Rough figures, taken from calculations and perturbed at random

[approximate DFT-HSE06] monoclinic HfO₂, La interstitial migration, charge state +3 (remark: In r2SCAN a form with the displaced host atom further from the guest, or the host further rearranged, lies up to 0.1 eV below the lowest compact form): migration barrier (along [1 1 0]) = 2.16 eV